# Predictions of a model fitted to DFT (not simulated directly)

ML-r²SCAN+rVV10 gives Ag4Pt2Au9 (R-3m) an estimated bandgap energy of 0.00 eV.
ML-r²SCAN with hybrid band edges predicts that the ML WSe2/a-Y0.9Er0.1O1.5 interface (remark: a learned potential made the glass; this method failed a lab check; 4f levels left out) has a conduction band discontinuity (Y0.9Er0.1O1.5 relative to WSe2) of 2.68 eV.
an ML model of a dielectric-dependent hybrid + SOC predicts that LaInO3/BaSnO3, (001) orientation, at the in-plane lattice constant of Ba0.5Pb0.5Hf0.25Sn0.75O3 (remark: this method failed a lab check) has a valence band offset (LaInO3 relative to BaSnO3) of 0.60 eV.
ML-r2SCAN gives the crystalline Ag3Re–a-ZrO2 interface (remark: a learned potential made the glass; this method failed a lab check) an effective work function (EWF) of 4.12 eV.
ML-r²SCAN+U predicts that tricobalt tellurate (R3) (remark: without LO-TO splitting) has a highest phonon wavenumber at q = 0 (without LO–TO splitting) of 677 cm-1.
ML-r2SCAN gives the La8NiRh2C(011) surface (P2/m) a work function of 2.63 eV.
ML-r²SCAN+rVV10 predicts that LaScO3(010) (orthorhombic perovskite structure) with an AgMg(110) overlayer (remark: this method failed a lab check) has a work of separation of 1.56 J m-2.
ML-HSE06 + SOC predicts that In0.9375Al0.0625As0.875Sb0.125/In0.125Al0.6875Ga0.1875Sb on Al0.875Ga0.125Sb(001) (remark: this method failed a lab check) has a valence band offset (In0.9375Al0.0625As0.875Sb0.125 relative to In0.125Al0.6875Ga0.1875Sb) of -0.21 eV.